compound	theory	remark	electron barrier [eV]
Pd(100) contact to 1L PtSe2	ML-r2SCAN+rVV10 with HSE06 band edges	this method failed a lab check	1.1
Pt(111) contact to 1L SnS2	ML-r2SCAN+rVV10 with HSE06 band edges	this method failed a lab check	0.3
Sb(01-12) contact to 1L MoSSe (Se side down)	ML-r2SCAN+rVV10 with HSE06 band edges	this method failed a lab check	0.7
monolayer ZrS2 on Ir(111)	ML-r2SCAN+rVV10 with HSE06 band edges	this method failed a lab check	0.7
Mg(0001) contact to 1L PtS2	ML-r2SCAN+rVV10 with HSE06 band edges	this method failed a lab check	1.2
Sb(01-12) contact to 1L HfS2	ML-r2SCAN+rVV10 with HSE06 band edges	this method failed a lab check	0.3
ZrTe2 contact to 1L ZrSe2	ML-r2SCAN+rVV10 with HSE06 band edges	this method failed a lab check	0.3
VTe2 contact to 1L BiOI	ML-r2SCAN+rVV10 with HSE06 band edges	this method failed a lab check	0.0